A machine-learned model estimated all of the following values to approximate the stated functional; they are not calculations or measurements. Some random noise has been added.

Our ML-predicted r2SCAN estimate of the relaxed work of adhesion for an interface holding 1.57 ML of Zr between Sr (111) and Al-terminated 211 MAX-structured Ti2AlC (0001) (remark: not checked against measurements) is about 1.6 J/m².
When Al (111) deposited over B at a coverage of 2/3 ML on HfO2 (001) (tetragonal zirconia type) (remark: not checked against measurements) is treated with ML-predicted r2SCAN, the impurity-modified work of separation is about 1.1 J/m².
This section concerns CuPd (110) on SiO2 (111) (α-cristobalite type) with 12.4 F atoms per square nanometre between them (remark: this method failed a lab check: a work of adhesion's change between two substrates), whose relaxed work of separation (impurity left on the energetically preferred surface) in ML-predicted r²SCAN+rVV10 is 0.74 J/m².
The table lists the ML-predicted r²SCAN+rVV10 relaxed work of separation (cost per unit area of detaching the film, with the impurity on the more favourable face) for an interface holding 6.1e14 H atoms per square centimetre between NiAl (110) and FeSi-structured CoSi (001) (remark: this method has passed no lab check, and failed one on pairs that react) as 2.47 J/m².
The predicted relaxed work of separation (cost per unit area of detaching the film, with the impurity on the more favourable face) for CoAl (110) on WSi-terminated W5Si3-structured W5Si3 (110) with F at 0.75 monolayer coverage between them (remark: this method has passed no lab check, and failed one on pairs that react), using ML-predicted r²SCAN+rVV10, is about 1.2 J/m².
Question: For the interface between Cu (001) and MnP-structured NiSi (011) containing 1.1e15 atoms/cm² of B (remark: not checked against measurements), what is the relaxed interfacial work of separation in ML-predicted r2SCAN? Answer: 2.6 J/m².
For the impurity-modified work of separation for an interface holding a sheet density of 2.3e14 Cl atoms per cm² between Ag (001) and anti-rutile-structured Ti2N (101) (remark: this method has passed no lab check, and failed one on pairs that react), the ML-predicted r²SCAN+rVV10 value is 1.3 J/m².
Note on a layer of Pt (001) on a substrate of scheelite-structured SrMoO4 (112) with O impurities at 1.1e15 cm⁻² sandwiched between them (remark: not checked against measurements): work of separation with ML-predicted r2SCAN is about 0.3 J/m².
Modelling the Ta (110)/Al2O3 (11-20) (corundum type) interface with Si at a dose of 9.8e14 cm^-2 (remark: this method failed a lab check: a work of adhesion's change between two substrates) with ML-predicted r²SCAN+rVV10, one finds that the relaxed work of separation is 1.56 J/m².
Q: What is the ML-predicted r2SCAN separation energy per unit area (after relaxation, impurity kept on the side that minimizes the energy) for BaO-terminated cubic perovskite-structured BaTiO3 (001) covered first with N at an areal density of 9.5 nm^-2 and then with Nb (110) (remark: not checked against measurements)? A: about 0.93 J/m².
